compound & functional & contact potential difference V$_{CPD}$ [eV] \\
\hline
MgCu2-type ZrW$_2$(110) on hexagonal Ta$_3$AlC$_2$(0001), coincidence cell 2 & ML-r2SCAN+rVV10 & -0.88 \\
Fd-3m Pd13Te3(100) on C2/m Pt3Si(110) & ML-r2SCAN+rVV10 & -0.65 \\
Im-3m Cr(110) on Fm-3m HoTe(100) & ML-r2SCAN+rVV10 & 1.46 \\
cubic TiC(100) on C49 ZrSi$_2$(010) & ML-r2SCAN+rVV10 & 0.76 \\
B1 HoS(100) on orthorhombic MoP$_2$(111) & ML-r2SCAN+rVV10 & -2.44 \\
orthorhombic CuSe$_2$(010) on tetragonal ZrAl$_3$(001) & ML-r2SCAN+rVV10 & 1.01 \\
cubic MgPd(110) on tetragonal CuAl$_2$(101) & ML-r2SCAN+rVV10 & -0.41 \\
tetragonal CuAu(101) on fcc Cu(100), coincidence cell 3 & ML-r2SCAN+rVV10 & 0.43 \\